* monoclinic FeSbF5 [C2/c, monoclinic]: ML-HSE06 electronic contribution to the dielectric constant 2.54
* orthorhombic SrF2·H2O [Pnma, orthorhombic]: ML-r2SCAN electronic contribution to the dielectric constant 2.22
* monoclinic Ag2VO2(AsO4) [C2/m, monoclinic]: ML-r2SCAN r2SCAN high-frequency relative permittivity 4.71
* orthorhombic Li2Fe3N3 [Cmcm, orthorhombic]: ML-HSE06 electronic contribution to the dielectric constant 11.3
* Zn2NiO4 [C2/c]: ML-r2SCAN+U and HSE06 electronic contribution to the dielectric constant 6.51
* rhombohedral CaMnFe4O8 [R3m, rhombohedral]: ML-HSE06 electronic contribution to the dielectric constant 4.82
* monoclinic SrF2·2H2O [C2/c, monoclinic]: ML-HSE06 electronic contribution to the dielectric constant 2.17
* rhombohedral Sr3Sc(BO3)3 [R-3, rhombohedral]: ML-HSE06 electronic contribution to the dielectric constant 3.00
* orthorhombic K2Al3O4F3 [P2_12_12_1, orthorhombic]: ML-HSE06 electronic contribution to the dielectric constant 2.12
* In2NP [P-4m2]: ML-r2SCAN and r2SCAN+rVV10 electronic contribution to the dielectric constant 10.3
* monoclinic Ba2SrAl2As4 [C2/m, monoclinic]: ML-HSE06 electronic contribution to the dielectric constant 8.8
* orthorhombic TlZnRhF6 [Imma, orthorhombic]: ML-HSE06 electronic contribution to the dielectric constant 2.78
* trigonal Ba3Y2Si3O12 [P3, trigonal]: ML-PBEsol+U electronic contribution to the dielectric constant 3.34
* Gd2NiRuO6 [C2/m]: ML-HSE06 electronic contribution to the dielectric constant 5.44
* hexagonal Na3La9O3(BO3)8 [P-62m, hexagonal]: ML-r2SCAN electronic contribution to the dielectric constant 3.49
* tetragonal K2Al2ZnGa2CuSe8 [P-4, tetragonal]: ML-r2SCAN and r2SCAN+rVV10 electronic contribution to the dielectric constant 5.53